Estimates, from a fitted model

# ML-estimated Debye θ [kelvin]; ML-estimated microhardness [GPa]
GdAs2Ru3, 322, 6.1
ErSi2Co10, 414, 8.8
ClGe<sub>3</sub>I<sub>6</sub>Na, 129, 0.74
CNbO<sub>3</sub>Zr, 540, 14.3
B<sub>4</sub>MnNd, 707, 21.0
AuPrSn0.96Si0.04, 235, 3.02
Au<sub>2</sub>Se<sub>7</sub>Si<sub>2</sub>, 152, 1.30
Li<sub>5</sub>PbSi<sub>2</sub>W<sub>5</sub>, 319, 6.3
Nb8P5, 444, 11.1
La2.1Y0.9Ni2B2N2.9, 363, 9.9
B<sub>4</sub>Bi<sub>3</sub>I<sub>3</sub>Na<sub>2</sub>O<sub>10</sub>, 234, 2.78
Bi2PtAu, 148, 1.73
Si<sub>1.01</sub>In<sub>19.19</sub>V<sub>2</sub>, 158, 1.26
Eu3Co4Sn13, 239, 3.26
CoLu<sub>2</sub>Sn<sub>8</sub>, 219, 2.58
BaFe<sub>8</sub>O<sub>18</sub>Sr<sub>9</sub>, 396, 6.3